Estimates for ideal, clean interfaces

Crystal  Method  Remark  Work of separation [J m-2]
BiNbO4(100)/CaCO3(10-11) stack  ML-r²SCAN+rVV10  -  0.88
Ba4Sb2O(001)/CaO(100) stack  ML-r²SCAN+rVV10  -  0.49
P4/mmm NbIr(101) on Fm-3m CoSi2(111)  ML-r²SCAN+rVV10  -  4.13
LaRh2(110)/YF3(010) stack  ML-r²SCAN+rVV10  this method failed a lab check: work of separation  0.73
WS2(0001)/AgScO2(11-20) stack  ML-r²SCAN+rVV10  -  0.45
CuSe2(001)/CdCl2(0001) stack  ML-r²SCAN+rVV10  this method failed a lab check: work of separation  0.2
Pt2Si(101)/SiSe2(110) stack  ML-r²SCAN+rVV10  this method failed a lab check: work of separation  0.44
Sn(101)/Y4C5(010) stack  ML-r²SCAN+rVV10  -  2.16
Tl(0001) on a WO2(111) substrate  ML-r²SCAN+rVV10  this method has passed no lab check, and failed one on pairs that react  0.75
TiB(101)/Ta(110) stack  ML-r²SCAN+rVV10  -  4.52
Cr(100)/Sr2Ta2O7(010) stack  ML-r²SCAN+rVV10  this method failed a lab check: work of separation  1.25
Ru(0001)/LiF(100) stack  ML-r²SCAN+rVV10  this method failed a lab check: work of separation  0.34
La10Si8O3(10-10)/Zr(0001) stack  ML-r²SCAN+rVV10  -  2.55
Ir(110)/RuB2(100) stack  ML-r²SCAN+rVV10  -  4.6
I-42d AgInSe2(110) on I-42d AgAlTe2(110)  ML-r²SCAN+rVV10  -  0.88
Au(111) on TiO2(001) (anatase structure)  ML-r²SCAN+rVV10  this method failed a lab check: a work of adhesion's change between two substrates  0.64
NdGa2(10-11)/ZrPtGe(100) stack  ML-r²SCAN+rVV10  -  2.85
P4/mmm TiAlN2(001) [rock salt (100)] on Fm-3m Li2Se(110)  ML-r²SCAN+rVV10  this method failed a lab check: work of separation  0.86
InSe(0001) [P6_3/mmc]/GaF3(10-14) stack  ML-r²SCAN+rVV10  -  0.32
Pt(001) on a NiGe(111) substrate  ML-r²SCAN+rVV10  this method has passed no lab check, and failed one on pairs that react  3.99
Fm-3m Al(110) on R-3m Sr3V2O8(0001)  ML-r²SCAN+rVV10  this method failed a lab check: work of separation  0.73
TaGe2(0001)/WS2(0001) stack  ML-r²SCAN+rVV10  this method failed a lab check: work of separation  0.64
PmPo(100)/NiSb(10-11) stack  ML-r²SCAN+rVV10  -  1.74
Ag(001) on an Al-ended LiAlO2(101) substrate  ML-r²SCAN+rVV10  this method failed a lab check: a work of adhesion's change between two substrates  0.89
Mo2N(100)/PbSe(111) stack  ML-r²SCAN+rVV10  this method failed a lab check: work of separation  1
P63/mcm Ta5N6(0001) on P3112 V6C5(0001)  ML-r²SCAN+rVV10  -  3.45
Pd(001) on HfC(001) (rock salt structure)  ML-r²SCAN+rVV10  this method has passed no lab check, and failed one on pairs that react  3.15
MgAg(100)/LaRh(111) stack  ML-r²SCAN+rVV10  -  1.85
ZrNi3(10-10)/In4Se3(100) stack  ML-r²SCAN+rVV10  this method failed a lab check: work of separation  2.47
HfW2(110)/MgSe2(110) stack  ML-r²SCAN+rVV10  this method failed a lab check: work of separation  3.63
Pm-3m RuAl(100) on R-3m Bi4Se3(0001)  ML-r²SCAN+rVV10  -  3.08
VN(100)/TaB2(10-11) stack  ML-r²SCAN+rVV10  -  1.78